Output of a DFT surrogate for known or invented materials.

1. interface of Ga$_{0.6875}$Al$_{0.3125}$Sb with CdSe, (001) orientation, at the in-plane lattice constant of GaSb: ML-HSE06+SOC (remark: this method failed a lab check) valence band offset (first layer relative to the second layer) 1.34 eV
2. interface of AlP$_{0.0625}$As$_{0.9375}$ with Al$_{0.6875}$In$_{0.3125}$P, (001) orientation, at the in-plane lattice constant of GaAs: ML-HSE06+SOC (remark: this method failed a lab check) valence band offset (first layer relative to the second layer) 0.23 eV
3. interface of Al$_{0.75}$In$_{0.25}$As with Ga$_{0.9375}$Al$_{0.0625}$As, (001) orientation, at the in-plane lattice constant of GaAs: ML-HSE06+SOC (remark: this method failed a lab check) valence band offset (first layer relative to the second layer) -0.29 eV
4. interface of Al$_{0.5625}$In$_{0.4375}$As with Hg$_{0.4375}$Zn$_{0.25}$Mg$_{0.3125}$S$_{0.5}$Se$_{0.5}$, (001) orientation, at the in-plane lattice constant of In$_{0.875}$Ga$_{0.125}$P: ML-HSE06+SOC (remark: this method failed a lab check) valence band offset (first layer relative to the second layer) 0.70 eV